Calculated results with some random noise added

| compound | system | functional | remark | result |
|---|---|---|---|---|
| wurtzite ZnO | nearest-neighbour configuration of a single S atom replacing O and N at a site normally held by O | approximate HSE06 | N_O–S_O can rearrange into a lower defect | thermodynamic +1/0 level above the valence band 0.63 eV |
| h-BN | substitutional C on the N site and an interstitial H atom side by side | approximate HSE06 | C_N–H_i(-2) is lower with its parts further apart | binding energy (positive if they attract) (C_N(-1) + H_i(-1) → C_N–H_i(-2)) -0.23 eV |